Rough figures, taken from calculations and perturbed at random

* monoclinic HfO2 (space group P21/c), Mg on Hf's site next to N on O's site: approximate HSE06 hybrid DFT (remark: the host may rearrange around Mg_Hf–N_O(+5); Mg_Hf–N_O(+5) may not be converged; Mg_Hf–N_O(+3) has rearranged away from the named sites) ε(5+/3+) − E_v 0.43 eV
* hafnium(IV) silicate (HfSiO4) (space group I41/amd, tetragonal), (B_Si + Ti_Hf) complex: approximate HSE06 hybrid DFT ε(-/2-) − E_v 4.46 eV